compound; symmetry; system; method; remark; result
amorphous Co76N13Y11; -; -; ML-r²SCAN; a learned potential made the glass; mass density 7.60 g/cm³
amorphous Ge50Si28Al12Hf10 oxide; -; -; ML-r²SCAN+rVV10; a learned potential made the glass; mass density 3.69 g/cm³
ZnTe/InP on GaAs0.5625Sb0.4375(110); -; -; ML-HSE06 with spin–orbit coupling; this method failed a lab check; conduction-band edge of the second layer above that of the first layer -0.98 eV
tin telluride (100)/cadmium(0001); -; -; ML-r²SCAN+rVV10; this method failed a lab check; separation work 0.65 J/m²
YGdLi2F8; C2; -; ML-r²SCAN; -; me* 47 m0
tricobalt phosphide (Co3P); Pnma; (011) surface plane; ML-r²SCAN; -; surface energy σ 1.95 J/m²
Er5Si3C; P63/mcm; (30-34) surface plane; ML-r²SCAN; -; E_vac − EF 3.38 eV
strontium sulfide (100) deposited on ruthenium diantimonide (010); -; -; ML-r²SCAN+rVV10 with HSE06 band edges; -; valence-band edge of the film above that of the substrate -0.73 eV